Machine-learning estimates for materials that may not exist (not first-principles results):

Calculations on Pmc2₁ ScAlN₂(010) [wurtzite (10-10)] grown on Fm3̄m barium sulfide (100) with ML-r2SCAN+rVV10 (remark: this method failed a lab check) yield a work of separation (WoS) of 0.88 J/m².